Approximate values: calculated results with some random noise added.

In the approximate r²SCAN description of Ru migration by the vacancy mechanism in Pt (Fm-3m, fcc, on Pt's site, paired with a vacancy of Pt) (remark: The final single points moved r2SCAN's barrier by -0.27 eV, so it depends on the k-points, or on which electronic state a run finds), the impurity-vacancy binding energy (positive for attraction) is about 0.06 eV.
In this work, the interface separation energy for yttrium pyrogermanate (100) [P4₃2₁2] covered by indium monoselenide (0001) [P6₃/mmc] at the approximate r2SCAN+rVV10 level is 0.22 J m⁻².
Density functional theory with approximate r2SCAN+rVV10 puts the interface separation energy for tin monoxide (001) [P4/nmm] covered by barium orthostannate (001) [I4/mmm] at about 0.62 J m⁻².
For the interface separation energy for Cs₂P₃ (001) [Fmmm] covered by dimolybdenum nitride (001) [I4₁/amd] (remark: this method failed a lab check: work of separation), the approximate r2SCAN+rVV10 value is 0.46 J m⁻².
If approximate HSE06 is used for an Y–vacancy defect pair (Y_Al–V_N) in 2H-AlN, the resulting pairing energy (Fermi level in the middle of the gap, > 0 is attractive) is 0.8 eV.
For monolayer SnSe2 on In(101), the approximate r2SCAN+rVV10 rigid work of separation is 0.66 J m⁻².
The table lists the approximate HSE06 + SOC barrier height for electrons going from the first layer to the second layer for the In₀.₃₁₂₅Al₀.₆₈₇₅As₀.₃₁₂₅P₀.₃₇₅Sb₀.₃₁₂₅/indium phosphide interface, pseudomorphic on InP(001) as -0.56 eV.
Approximate r2SCAN+rVV10 with HSE06 band edges | the 2D heterostructure lanthanum oxybromide/gallium selenide (remark: this method failed a lab check: barrier for holes) | barrier height for holes going from the bottom layer to the top layer | about 1.6 eV
System: Al on Ga's site next to a vacancy of Ga in wurtzite GaN (P63mc); functional: approximate HSE06; E_CBM - E(3−/2−): 1.11 eV.
Approximate r2SCAN+rVV10 with HSE06 band edges barrier height for holes going from the bottom layer to the top layer for the 2D heterostructure germanium selenide/phosphorene (remark: this method failed a lab check: barrier for holes): -0.28 eV.
The value we adopt for the approximate HSE06 pairing energy (neutral defects, > 0 is attractive) of Mg on In's site next to N on O's site in bixbyite In2O3 (Ia-3) is about 0.62 eV.
Using approximate r²SCAN, we find that the E(2−/0) - E_VBM for a Ca–S defect pair (Ca_Hf–S_O) in monoclinic HfO₂ is 1.46 eV.
The approximate r2SCAN+rVV10 with HSE06 band edges barrier height for electrons going from the bottom layer to the top layer for the 2D heterostructure Bi₂Te₂Se/antimonene (remark: unreliable, as it has next to no gap) is -1.56 eV.
Turning to Br as an interstitial at the interface of Ge on Si(110) (1.59×10¹⁴ per cm²) (remark: another sort of site lies lower), the approximate HSE06 segregation energy from bulk Ge amounts to about 0.00 eV.
[approximate r²SCAN] The (1 0 0) in-plane migration barrier (upper bound) for Al migration by the vacancy mechanism in ZrO2 (P21/c, monoclinic, on Zr's site, paired with a vacancy of Zr, charge -5) (remark: The guest and the vacancy have formal charges of one sign, so they may repel, and be kept together only by the definition) is about 2.3 eV.
